Surrogate-model predictions for possibly hypothetical materials.

ML-r2SCAN with HSE06 band edges predicts that a Se vacancy (V_{Se}) in Mg₃SeO₆ [R3̄] (growth conditions most conducive to defect formation) (remark: further charges may be stable) has a formation energy with the Fermi level at midgap of 8.43 eV.
ML-r2SCAN+rVV10 with HSE06 band edges predicts that a S vacancy (V_{S}) in Y₂Sc₂Te₂Se₃S₂ [P1̄] (growth conditions most conducive to defect formation) (remark: further charges may be stable) has a formation energy with the Fermi level at midgap of 2.21 eV.